Task: estimate the ML-r2SCAN and r2SCAN+rVV10 result for RhSbS₄ (#12).
Answer: static dielectric constant 13.8

Q: What does ML-r²SCAN give for glassy In₂O₃/Al₂O₃-doped ZnO (12.3 mol% In₂O₃ and 4.7 mol% Al₂O₃) (remark: a learned potential made the glass)?
A: The static dielectric constant is 12.9.

Q: What does ML-r²SCAN give for amorphous SiO2/HfO2 with an oxide layer of 75% V and 25% Li (remark: a learned potential made the glass; this method failed a lab check; the HfO2 is largely crystalline)?
A: The threshold shift is -0.522 V.

Task: estimate the ML-r²SCAN result for amorphous Y64As36 oxynitride with 14% N (remark: a learned potential made the glass).
Answer: formation energy -2.87 eV/atom

Q: What does ML-r2SCAN+rVV10 give for a (011̄1) slab of VMo₂Te₄Se₂ (#156)?
A: The surface energy is 0.69 J/m².

Task: estimate the ML-r2SCAN, averaged at 300 K, over all directions result for BaSrTi₂Mn₂O₁₀ (#55).
Answer: mean hole mass 3.06 mₑ

Task: estimate the ML-r2SCAN with HSE06 band edges result for Mg2Y on α-Ga2O3(0001) (remark: this method failed a lab check).
Answer: electron barrier -0.13 eV

Task: estimate the ML-HSE06 result for Sr₂LaScO₅ (#6).
Answer: predicted band gap 4.76 eV

Task: estimate the ML-r²SCAN result for Si(111) contacted by Ta₂AlC.
Answer: interface energy 0.60 J/m²

Task: estimate the ML-r²SCAN result for Rb12Na2Sm3PuF27 (C2).
Answer: electron effective mass 46 electron masses

Q: What does ML-r²SCAN give for an amorphous SiO₂/HfO₂ gate stack with 10.9×10¹⁴ cations/cm² in its NbO_x dipole layer (remark: a learned potential made the glass; this method failed a lab check; the HfO2 is largely crystalline)?
A: The threshold shift is -0.238 V.

Q: What does ML-r²SCAN give for Yb₅CuSn₃ (#1)?
A: The formation energy is -0.65 eV per atom.